Calculated results with some random noise added

Within approximate HSE06, the Cu_Ga substitutional defect as a nearest neighbour of Ga on the As sublattice in ZB GaAs (remark: Cu_Ga–Ga_As can rearrange into a lower defect) is found to have a -1/-2 ionization level above the VBM of 0.39 eV.

An extra, interstitial N atom beside Sn at a Hf site in monoclinic HfO2 was studied in approximate HSE06, where its transition level above valence band (0/-1) equals 2.43 eV.

Within approximate HSE06, Ca replacing a Ga atom paired with a Zn atom occupying a Ga site in wurtzite GaN is found to have a neutral binding energy of 0.61 eV.

Interstitial Au [+1] in SiC (4H) was studied in approximate r2SCAN, where its migration barrier (within the (0 0 1) plane) equals 0.62 eV.

Within approximate HSE06, the H interstitial and Cd occupying one In site on neighbouring sites in zinc-blende InP in F-43m is found to have a neutral-state association energy of 2.21 eV.

C on O's site next to interstitial F in monoclinic ZrO2 in P21/c was studied in approximate HSE06 (remark: C_O–F_i(+3) can rearrange into a lower defect; C_O–F_i(+2) can rearrange into a lower defect; C_O–F_i can rearrange into a lower defect), where its +3/+2 charge-state transition energy above the VBM equals 3.13 eV.

Within approximate HSE06, C on the Al sublattice as a nearest neighbour of Zr substituting for Al in α-Al2O3 in R-3c (remark: C_Al–Zr_Al(-3) has rearranged away from the named sites; the host may rearrange around C_Al–Zr_Al(-3); C_Al–Zr_Al(-4) has rearranged away from the named sites; the host may rearrange around C_Al–Zr_Al(-4)) is found to have a E_C − ε(-3/-4) of 1.65 eV.

Within approximate HSE06, the Al_Zn-V_Zn pair in ZnTe in F-43m is found to have a binding energy for all-neutral constituents of 2.11 eV.

Substitutional Ta on the Hf site with one Sc atom in place of a host Hf atom as its nearest neighbour in HfZrO4 in Pc (an ordered alloy) was studied in approximate HSE06 (remark: some electrons of Sc_Hf–Ta_Hf(-5) may be the host's own; some electrons of Ta_Hf(-4) may be the host's own), where its complex binding energy with E_F at the conduction band's bottom equals -0.32 eV.

Within approximate r2SCAN, Au migration by the interstitial mechanism in GeO2 in P42/mnm (rutile, charge +3) is found to have a diffusion barrier (along [0 0 1]) of 0.81 eV.

Be on the Ga sublattice in the first coordination shell of a vacant Ga site in beta-Ga2O3 in C2/m was studied in approximate HSE06 (remark: Be_Ga–v_Ga(0) can rearrange into a lower defect; Be_Ga–v_Ga can rearrange into a lower defect; v_Ga(+1) can rearrange into a lower defect; the host may rearrange around v_Ga(+1); v_Ga can rearrange into a lower defect), where its association energy for Be_Ga(-1) + v_Ga(+1) → Be_Ga–v_Ga(0) equals 0.48 eV.

A nearest-neighbor pair of an O vacancy and a vacancy on the O site in MgO in Fm-3m was studied in approximate HSE06, where its E_C − ε(+3/+2) equals 4.3 eV.